Formula	Method	Remark	Result
4H-SiC/a-B0.6Si0.4Te1.24N0.31 interface	ML-r2SCAN with hybrid band edges	a learned potential made the glass; this method failed a lab check	band offset CBM(B0.6Si0.4Te1.24N0.31) − CBM(4H-SiC) 0.83 eV
InGaAs2/a-Ti0.6Si0.4O2 interface	ML-r2SCAN with hybrid band edges	a learned potential made the glass; this method failed a lab check	band offset CBM(Ti0.6Si0.4O2) − CBM(InGaAs2) 2.13 eV
Ga2AsSb/a-Al0.9Si0.1O1.33N0.15 interface	ML-r2SCAN with hybrid band edges	a learned potential made the glass; this method failed a lab check	band offset CBM(Al0.9Si0.1O1.33N0.15) − CBM(Ga2AsSb) 2.64 eV
amorphous Pr2O3 on 4H-SiC	ML-r2SCAN with hybrid band edges	a learned potential made the glass; this method failed a lab check; 4f levels left out	band offset CBM(Pr2O3) − CBM(4H-SiC) -0.29 eV
Ge/a-Al0.8Zr0.2O1.37N0.15 interface	ML-r2SCAN with hybrid band edges	a learned potential made the glass; this method failed a lab check	band offset CBM(Al0.8Zr0.2O1.37N0.15) − CBM(Ge) 2.54 eV
Ga2AsSb/a-Si0.7Nb0.3O2.15 interface	ML-r2SCAN with hybrid band edges	a learned potential made the glass; this method failed a lab check	band offset CBM(Si0.7Nb0.3O2.15) − CBM(Ga2AsSb) 2.03 eV
ML MoTe2/a-Al0.6Ta0.4O1.9 interface	ML-r2SCAN with hybrid band edges	a learned potential made the glass; this method failed a lab check	band offset CBM(Al0.6Ta0.4O1.9) − CBM(MoTe2) 1.07 eV
GaN/a-Zr0.7Y0.3O1.85 interface	ML-r2SCAN with hybrid band edges	a learned potential made the glass; this method failed a lab check	band offset CBM(Zr0.7Y0.3O1.85) − CBM(GaN) 1.40 eV
GaN/a-Y0.5Ta0.5O1.45N0.36 interface	ML-r2SCAN with hybrid band edges	a learned potential made the glass; this method failed a lab check	band offset CBM(Y0.5Ta0.5O1.45N0.36) − CBM(GaN) 1.11 eV
ML WSe2/a-Ga0.5Be0.5O1.5I0.17 interface	ML-r2SCAN with hybrid band edges	a learned potential made the glass; this method failed a lab check	band offset CBM(Ga0.5Be0.5O1.5I0.17) − CBM(WSe2) 0.49 eV
amorphous Al0.9B0.1O1.5 on SiGe	ML-r2SCAN with hybrid band edges	a learned potential made the glass; this method failed a lab check	band offset CBM(Al0.9B0.1O1.5) − CBM(SiGe) 2.23 eV
ML MoS2/a-Nd0.7Ti0.3O1.65 interface	ML-r2SCAN with hybrid band edges	a learned potential made the glass; this method failed a lab check; 4f levels left out	band offset CBM(Nd0.7Ti0.3O1.65) − CBM(MoS2) 3.21 eV
GaN/a-Ge0.6Ta0.4O1.37N0.15 interface	ML-r2SCAN with hybrid band edges	a learned potential made the glass; this method failed a lab check	band offset CBM(Ge0.6Ta0.4O1.37N0.15) − CBM(GaN) 1.17 eV
GaN/a-Sc0.8Nb0.2O1.7 interface	ML-r2SCAN with hybrid band edges	a learned potential made the glass; this method failed a lab check	band offset CBM(Sc0.8Nb0.2O1.7) − CBM(GaN) 1.36 eV
GaN/a-Pr0.6B0.4O1.09N0.27 interface	ML-r2SCAN with hybrid band edges	a learned potential made the glass; this method failed a lab check; 4f levels left out	band offset CBM(Pr0.6B0.4O1.09N0.27) − CBM(GaN) 1.83 eV
InGaAs2/a-Ta0.6Nd0.4O1.8N0.2 interface	ML-r2SCAN with hybrid band edges	a learned potential made the glass; this method failed a lab check; 4f levels left out	band offset CBM(Ta0.6Nd0.4O1.8N0.2) − CBM(InGaAs2) 2.28 eV
SiGe/a-AlErO3 interface	ML-r2SCAN with hybrid band edges	a learned potential made the glass; this method failed a lab check; 4f levels left out	band offset CBM(AlErO3) − CBM(SiGe) 2.24 eV
GaN/a-Ga0.8Ta0.2O1.7 interface	ML-r2SCAN with hybrid band edges	a learned potential made the glass; this method failed a lab check	band offset CBM(Ga0.8Ta0.2O1.7) − CBM(GaN) 0.98 eV
ML MoS2/a-Mg2Y2O5 interface	ML-r2SCAN with hybrid band edges	a learned potential made the glass; this method failed a lab check	band offset CBM(Mg2Y2O5) − CBM(MoS2) 3.30 eV
amorphous Ti0.8La0.2O1.9 on Si	ML-r2SCAN with hybrid band edges	a learned potential made the glass; this method failed a lab check	band offset CBM(Ti0.8La0.2O1.9) − CBM(Si) 0.39 eV
Si/a-DyO1.09N0.27 interface	ML-r2SCAN with hybrid band edges	a learned potential made the glass; this method failed a lab check; 4f levels left out	band offset CBM(Dy1O1.09N0.27) − CBM(Si) 1.19 eV
InGaAs2/a-Ga2Hf2S7 interface	ML-r2SCAN with hybrid band edges	a learned potential made the glass; this method failed a lab check	band offset CBM(Ga2Hf2S7) − CBM(InGaAs2) 1.93 eV
GaN/a-Al0.9Ti0.1O0.94N0.4 interface	ML-r2SCAN with hybrid band edges	a learned potential made the glass; this method failed a lab check	band offset CBM(Al0.9Ti0.1O0.94N0.4) − CBM(GaN) 1.63 eV
GaSb/a-Ga0.6Ta0.4O1.9 interface	ML-r2SCAN with hybrid band edges	a learned potential made the glass; this method failed a lab check	band offset CBM(Ga0.6Ta0.4O1.9) − CBM(GaSb) 1.37 eV